Machine-learning estimates, not calculations

Within surrogate r²SCAN+rVV10, NdHg(110) (Pm-3m) on SrTiO3(100) (Pm-3m) (remark: this method failed a lab check: work of separation) is found to have a work of separation of 1.89 J/m².

CaMg2N2(0001) (P-3m1) on CsCuO(010) (Cmcm) was studied in surrogate r²SCAN+rVV10, where its work of separation equals 0.54 J/m².

Mg(10-10) (P63/mmc) on Cu3PSe4(110) (Pmn21) was studied in surrogate r²SCAN+rVV10 (remark: this method failed a lab check: work of separation), where its work of separation equals 1.15 J/m².

Within surrogate r²SCAN+rVV10, ScPd3(111) (Pm-3m) on Sb2Te3(0001) (R-3m) (remark: this method failed a lab check: work of separation) is found to have a work of separation of 1.46 J/m².